Estimates, from a fitted model

For each compound: ML-estimated second-order elastic constant C44 [GPa]; ML-estimated bulk modulus [GPa]; ML-estimated thermal conductivity [W/(m K)]; ML-estimated volume per atom [Å³]
Fe0.72Mn0.28 131 137 17.9 12.0
MnPd2Ga 82 138 34.0 14.6
SiS0.25O1.75 35.9 41.1 5.2 15.1
DyNi2Ge5C 59 123 12.8 15.4